Estimates, from a fitted model

Per our discussion, Sr2MgO2Cl2 has an ML-estimated band gap of 5.3 eV.
Per our discussion, Gd0.8Ho0.2BSb2O8 has an ML-estimated band gap of 3.5 eV.
Per our discussion, Rh2PtGa has an ML-estimated enthalpy of formation ΔH_f of -0.41 eV per atom.
Per our discussion, Ba5Ga4Te4Se7 has an ML-estimated band gap of 1.3 eV.
Per our discussion, LiSc0.98Au0.02F4 has an ML-estimated room-temperature thermal conductivity of 2.25 W/(m K).
Per our discussion, Fm-3m Hf0.7Lu0.3O1.909 has an ML-estimated elastic stiffness c_44 of 81 GPa.
Per our discussion, LiBiS1.99Se0.01 has an ML-estimated band gap of 0.50 eV.
Per our discussion, Ni0.9Os0.1 has an ML-estimated elastic stiffness c_44 of 133 GPa.
Per our discussion, V6NiH10O4 [P4/n] has an ML-estimated c-axis lattice constant of 4.296 ångströms.
Per our discussion, La3Ge2S8I has an ML-estimated band gap of 3.4 eV.
Per our discussion, KScTe2 has an ML-estimated room-temperature thermal conductivity of 1.98 W/(m K).
Per our discussion, LiS(PSe3)2 has an ML-estimated highest optical phonon frequency of 507 cm⁻¹.
Per our discussion, Sr3Li4Si2N6 has an ML-estimated mean atomic volume of 12.22 Å³.
Per our discussion, BaHf(GeO3)3 has an ML-estimated static permittivity of 9.0.
Per our discussion, La2C2.869O0.08 has an ML-estimated enthalpy of formation ΔH_f of -0.40 eV per atom.
Per our discussion, Ta4Gd6Rh43 has an ML-estimated mean atomic volume of 15.78 Å³.